Estimates from a network trained on simulations for known or invented materials (not simulated directly)

Q: What does ML-r²SCAN give for SrZr2CN2 (P1)?
A: The modulus of rigidity is 99 GPa.

Task: estimate the ML-r²SCAN result for Y₃Hf₆Mg₆SnAs₂Ir₆ (P4/nmm).
Answer: modulus of rigidity 55 GPa

Task: estimate the ML-r²SCAN result for Sr5Ti2P4Pt3O25 (C2/m).
Answer: modulus of rigidity 48 GPa

Q: What does ML-r²SCAN give for AgAuSe (P2₁/m)?
A: The modulus of rigidity is 12 GPa.

Task: estimate the ML-GGA-PBEsol result for K₄ZnW₃O₁₂ (I4/m).
Answer: modulus of rigidity 14 GPa

Q: What does ML-r²SCAN give for Sr₄Mg₄Zn₄Ag₅ (F4̄3m)?
A: The modulus of rigidity is 16 GPa.

Q: What does ML-r²SCAN give for Sc3V3AuC4 (F-43m)?
A: The modulus of rigidity is 94 GPa.

Task: estimate the ML-r²SCAN+rVV10 result for CsLiCu2S4 (I-42m).
Answer: modulus of rigidity 14 GPa

Task: estimate the ML-r²SCAN result for V₂Pd₃Pt₄ (C2/m).
Answer: modulus of rigidity 94 GPa

Task: estimate the ML-r²SCAN result for LiReC (F4̄3m).
Answer: modulus of rigidity 70 GPa

Q: What does ML-r²SCAN give for Sr₈Pt₂₃NbO₃₂ (Imm2)?
A: The modulus of rigidity is 71 GPa.

Q: What does ML-GGA-PBEsol give for ScTi₄N₅ (Pca2₁)?
A: The modulus of rigidity is 195 GPa.

Q: What does ML-r²SCAN give for NdBaRu (Imma)?
A: The modulus of rigidity is 12 GPa.

Task: estimate the ML-r²SCAN result for Fe₃Zr₄Zn (Im3̄m).
Answer: modulus of rigidity 50 GPa

Task: estimate the ML-r²SCAN+rVV10 result for AcN (Fm-3m).
Answer: modulus of rigidity 65 GPa

Q: What does ML-r²SCAN+rVV10 give for SiSn₂₆GeC₂₈ (P2₁)?
A: The modulus of rigidity is 92 GPa.

Q: What does ML-r²SCAN give for Ti₄Hf₂Mo (P1̄)?
A: The modulus of rigidity is 48 GPa.

Q: What does ML-r²SCAN give for Zr₂TiPd₄Sb₄ (I4̄2m)?
A: The modulus of rigidity is 44 GPa.

Q: What does ML-r²SCAN give for Ag₅Mn₄C₅CrTe₁₅ (Cm)?
A: The modulus of rigidity is 12 GPa.

Q: What does ML-r²SCAN give for Pb2ZrTiSe6 (R3)?
A: The modulus of rigidity is 15 GPa.

Task: estimate the ML-r²SCAN result for Sc6Ti7Cu16 (Fm-3m).
Answer: modulus of rigidity 50 GPa

Q: What does ML-r²SCAN+U give for Ni₂SnO₅ (P2/c)?
A: The modulus of rigidity is 85 GPa.

Q: What does ML-r²SCAN give for CuThCl₆ (C2/c)?
A: The modulus of rigidity is 8 GPa.

Task: estimate the ML-GGA-PBEsol result for HfRu₂IrB (P4/mmm).
Answer: modulus of rigidity 168 GPa

Task: estimate the ML-r²SCAN result for CoPSe (Pca2₁).
Answer: modulus of rigidity 121 GPa

Q: What does ML-r²SCAN give for Sc₂Ni₂Sb (C2/c)?
A: The modulus of rigidity is 39 GPa.

Q: What does ML-r²SCAN give for SrSeO₃ (C2/c)?
A: The modulus of rigidity is 24 GPa.

Q: What does ML-r²SCAN give for Sn₄P₂Pd₃Au₃ (P4/mmm)?
A: The modulus of rigidity is 23 GPa.

Q: What does ML-r²SCAN give for Zn4Ge4SbAs7 (F-43m)?
A: The modulus of rigidity is 38 GPa.

Task: estimate the ML-r²SCAN result for Sc₆Rh₅Al (Cmmm).
Answer: modulus of rigidity 49 GPa

Task: estimate the ML-r²SCAN result for MgMo₂O₇ (R3̄).
Answer: modulus of rigidity 17 GPa

Task: estimate the ML-r²SCAN result for BaSc2ORu2 (P4/mmm).
Answer: modulus of rigidity 45 GPa